{"formula": "AlCdAgS3", "sg": "C222_1", "case": "(100) facet", "xc": "ML-RPBE", "adsorption energy of CO by RPBE [eV]": -0.2}
{"formula": "CaFeO5As", "sg": "P2_12_12_1", "case": "(112) facet", "xc": "ML-RPBE", "adsorption energy of O by RPBE [eV]": 2.3}
{"formula": "CdIr3", "sg": "P6_3/mmc", "case": "(0001) facet", "xc": "ML-RPBE", "adsorption energy of OH by RPBE [eV]": 0.4}
{"formula": "Sc4Rh3Au", "sg": "P4/mmm", "case": "(102) surface", "xc": "ML-RPBE", "adsorption energy of H by RPBE [eV]": -0.6}
{"formula": "Se4AuRb5", "sg": "R-3m", "case": "(10-17) facet", "xc": "ML-RPBE", "adsorption energy of C by RPBE [eV]": 4.4}
{"formula": "Y2Hf3N4", "sg": "P-3m1", "case": "(10-13) surface", "xc": "ML-RPBE", "adsorption energy of CH3 by RPBE [eV]": -0.4}
{"formula": "Mn2Ti5Ce5N12", "sg": "Pmn2_1", "case": "(010) facet", "xc": "ML-RPBE", "adsorption energy of H by RPBE [eV]": -0.5}
{"formula": "RuO6", "sg": "P6/mmm", "case": "(21-31) facet", "xc": "ML-RPBE", "adsorption energy of N by RPBE [eV]": 1.9}
{"formula": "Fe3Pt4Ga", "sg": "I4/mmm", "case": "(112) surface", "xc": "ML-RPBE", "adsorption energy of Cl by RPBE [eV]": -1.1}
{"formula": "Ga2AgMg", "sg": "I4/mmm", "case": "(110) facet", "xc": "ML-RPBE", "adsorption energy of CO by RPBE [eV]": -0.2}
{"formula": "NiCo9Fe5Si5", "sg": "Pmn2_1", "case": "(010) facet", "xc": "ML-RPBE", "adsorption energy of OH by RPBE [eV]": -0.1}
{"formula": "sodium hexachloroniobate", "sg": "P2_1/c", "case": "(001) facet", "xc": "an ML model of the study of adsorption in HSE06 (starting from r²SCAN+rVV10's structures)", "adsorption energy of CO by HSE06 [eV]": -0.1}
{"formula": "AcGe2", "sg": "P6/mmm", "case": "(20-21) facet", "xc": "an ML model of the study of adsorption in HSE06+D4 (starting from r²SCAN+rVV10's structures)", "adsorption energy of O by HSE06+D4 [eV]": -1.2}
{"formula": "FeZrHfGe2", "sg": "C2/m", "case": "(131) facet", "xc": "ML-RPBE", "adsorption energy of N by RPBE [eV]": -1.3}
{"formula": "Rh3MgSc2", "sg": "P-3m1", "case": "(10-11) facet", "xc": "ML-RPBE", "adsorption energy of N by RPBE [eV]": -0.6}
{"formula": "La2Ag6C", "sg": "R-3m", "case": "(01-12) surface", "xc": "an ML model of the study of adsorption in HSE06 (starting from r²SCAN's structures)", "adsorption energy of OH by HSE06 [eV]": -1.6}
{"formula": "Pd4Hf3As4", "sg": "Immm", "case": "(110) facet", "xc": "an ML model of the study of adsorption in HSE06+D4 (starting from r²SCAN+rVV10's structures)", "adsorption energy of CO by HSE06+D4 [eV]": -1.3}
{"formula": "GaAuTi4N2", "sg": "P-6m2", "case": "(11-20) facet", "xc": "ML-DFT (r2SCAN)", "adsorption energy of F by r2SCAN [eV]": -2.7}
{"formula": "Th2Lu8Ca2C15", "sg": "P2/m", "case": "(001) facet", "xc": "an ML model of the study of adsorption in HSE06+D4 (starting from r²SCAN+rVV10's structures)", "adsorption energy of O by HSE06+D4 [eV]": -1.9}
{"formula": "TiAl2Si", "sg": "I4/mmm", "case": "(112) surface", "xc": "ML-RPBE", "adsorption energy of N by RPBE [eV]": -0.9}
{"formula": "CoNb3C4", "sg": "R-3m", "case": "(01-18) surface", "xc": "ML-RPBE", "adsorption energy of CH3 by RPBE [eV]": 0.7}
{"formula": "OsPd2Ge", "sg": "Fm-3m", "case": "(110) facet", "xc": "ML-RPBE", "adsorption energy of C by RPBE [eV]": 1.9}
{"formula": "SnCd2Pr", "sg": "P4/mmm", "case": "(001) facet", "xc": "ML-RPBE", "adsorption energy of Cl by RPBE [eV]": -1.9}
{"formula": "Bi2Pd3Ba", "sg": "P6/mmm", "case": "(10-11) facet", "xc": "an ML model of the study of adsorption in HSE06 (starting from r²SCAN's structures)", "adsorption energy of F by HSE06 [eV]": -0.8}